Approximate values from a learned model (not first-principles results):

When Al-Hf-Y-O glass (cation ratio Al:Hf:Y = 53:25:22) is calculated with ML-r²SCAN+rVV10 (remark: a learned potential made the glass), the density is 5.52 g/cm³.
When Ta-Ga-Al-O glass (cation ratio Ta:Ga:Al = 72:22:6) is calculated with ML-r²SCAN+rVV10 (remark: a learned potential made the glass), the density is 6.87 g/cm³.
We ran ML-r²SCAN+rVV10 on Si$_{39.7}$Ca$_{3.9}$O$_{2.8}$N$_{53.6}$ glass (remark: a learned potential made the glass) and found that its density is 3.00 g/cm³.
We ran ML-r²SCAN+rVV10 on gallium-tungsten-silicon-tellurium glass (19 at.% Ga, 10 at.% W, 12 at.% Si and 59 at.% Te) (remark: a learned potential made the glass) and found that its density is 5.43 g/cm³.
When In-Zn-Hf-O glass (cation ratio In:Zn:Hf = 58:37:5) is calculated with ML-r²SCAN+rVV10 (remark: a learned potential made the glass), the density is 6.70 g/cm³.
When amorphous In21Se68S11 is calculated with ML-r²SCAN+rVV10 (remark: a learned potential made the glass), the density is 4.74 g/cm³.
When Si$_{27.8}$Zr$_{5.4}$La$_{2.9}$O$_{49.8}$N$_{14}$ glass is calculated with ML-r²SCAN+rVV10 (remark: a learned potential made the glass), the density is 3.30 g/cm³.
When amorphous Te60Al31Ta9 oxide is calculated with ML-r²SCAN+rVV10 (remark: a learned potential made the glass), the density is 5.13 g/cm³.